ML estimates for known or invented materials:

Ra<sub>9</sub>Np<sub>2</sub>B<sub>3</sub>O<sub>9</sub>F<sub>15</sub> (P1) was studied in ML-r²SCAN, where its shear modulus equals 23.0 GPa.
Within ML-HSE06 with spin–orbit coupling, CdSe0.9375Te0.0625/GaSb on InP(001) (remark: this method failed a lab check) is found to have a hole barrier from CdSe<sub>0.9375</sub>Te<sub>0.0625</sub> into GaSb of -1.43 eV.
Within ML-r²SCAN+rVV10, the zinc(0001)/single-layer indium monoselenide junction is found to have a W<sub>ad</sub> (unrelaxed) of 0.35 J/m2.
Al substituting for Mg (Al<sub>Mg</sub>) in Mg<sub>2</sub>P<sub>2</sub>O<sub>7</sub> (C2/m) was studied in ML-r²SCAN with HSE06 band edges (remark: further charges may be stable), where its (+1/0) CTL above the VBM equals 6.31 eV.
Within ML-r²SCAN+rVV10, the zirconium silicon selenide/single-layer germanium selenide junction is found to have a W<sub>ad</sub> (unrelaxed) of 0.35 J/m2.
Within ML-r²SCAN, BaCaAl4O8 (Imm2) (remark: without LO-TO splitting) is found to have a highest-frequency Γ mode without LO–TO splitting of 908 1/cm.
an osmium/O-terminated diamond(111) Schottky junction was studied in ML-r²SCAN, where its interfacial energy equals -0.10 J/m2.
the In<sub>x</sub>Ga<sub>1−x</sub>As (x = 0.5)/In<sub>0.5</sub>Al<sub>0.3125</sub>Ga<sub>0.1875</sub>P heterojunction grown on In<sub>0.25</sub>Ga<sub>0.75</sub>As(001) was studied in ML-HSE06 with spin–orbit coupling (remark: this method failed a lab check), where its electron barrier from In<sub>0.5</sub>Ga<sub>0.5</sub>As into In<sub>0.5</sub>Al<sub>0.3125</sub>Ga<sub>0.1875</sub>P equals 0.65 eV.
Within ML-r²SCAN, Ni2CuGe3 (Cmmm) is found to have an unscreened plasma frequency of 5.93 eV.
Within an ML model of the study of adsorption in HSE06+D4 (starting from r²SCAN+rVV10's structures), the Li<sub>4</sub>CuGa<sub>2</sub>(0001) surface (R-3m) is found to have a ΔE<sub>ads</sub>(CO) at the HSE06-D4 level of -0.68 eV.
Within ML-HSE06 with spin–orbit coupling, the In<sub>0.125</sub>Al<sub>0.6875</sub>Ga<sub>0.1875</sub>P/gallium arsenide heterojunction grown on GaAs(001) (remark: this method failed a lab check) is found to have a hole barrier from In<sub>0.125</sub>Al<sub>0.6875</sub>Ga<sub>0.1875</sub>P into GaAs of -0.76 eV.
DyVO4 (I41/amd) was studied in ML-r²SCAN, quasi-harmonic to first order, where its r²SCAN orientation-averaged coefficient of linear thermal expansion at 300 K equals 3.6 ×10⁻⁶ K⁻¹.
Within ML-r²SCAN+rVV10, Cs<sub>2</sub>Cd<sub>3</sub>PbI<sub>6</sub>Cl<sub>6</sub> (Cc) is found to have a m<sub>e</sub>* of 1.03 m₀.
Within ML-r²SCAN+rVV10, a-B<sub>2</sub>O<sub>3</sub>-K<sub>2</sub>O-P<sub>2</sub>O<sub>5</sub> (35 mol% K<sub>2</sub>O and 22 mol% P<sub>2</sub>O<sub>5</sub>, balance B<sub>2</sub>O<sub>3</sub>) (remark: a learned potential made the glass) is found to have an energy of formation ΔE<sub>f</sub> of -2.48 eV per atom.
Hf<sub>3</sub>GaMgIr<sub>2</sub> (Imm2) was studied in ML-r²SCAN, where its unscreened plasma frequency equals 3.04 eV.
Within ML-r²SCAN, YGa on AlGaN2(000-1) is found to have an interfacial energy of 0.68 J/m2.
Ti<sub>5</sub>Ru<sub>4</sub>In (P4/mmm) was studied in ML-r²SCAN, where its formation enthalpy equals -0.67 eV per atom.
Within ML-r²SCAN+rVV10, a-GeO<sub>2</sub>-ZnO-In<sub>2</sub>O<sub>3</sub> (40.2 mol% ZnO and 8.7 mol% In<sub>2</sub>O<sub>3</sub>, balance GeO<sub>2</sub>) (remark: a learned potential made the glass) is found to have a density of 5.19 g/cm³.
Pm-3m KMgF3(100) on I41/a AgTcO4(001) was studied in ML-r²SCAN+rVV10 (remark: this method failed a lab check), where its interfacial work of separation equals 0.62 J/m2.
cubic rubidium fluoride (100)/rhombohedral aluminum fluoride (0001) was studied in ML-r²SCAN+rVV10 with HSE06 band edges, where its hole barrier from RbF into AlF<sub>3</sub> equals 5.22 eV.
Within ML-r²SCAN, a neutral vacancy on the O sublattice (V<sub>O</sub>) in K<sub>6</sub>(O<sub>2</sub>)Br<sub>4</sub> (R-3c) (in the oxygen-rich limit) is found to have a defect formation energy of 0.64 eV.
Sc<sub>4</sub>TaRh<sub>5</sub> (P4/mmm) was studied in ML-r²SCAN, where its formation enthalpy equals -0.91 eV per atom.
Within ML-HSE, trirutile MgTa<sub>2</sub>O<sub>6</sub> is found to have a formation enthalpy of -3.00 eV per atom.
Mg<sub>14</sub>NbGa (Amm2) was studied in ML-r²SCAN, where its shear modulus equals 23.6 GPa.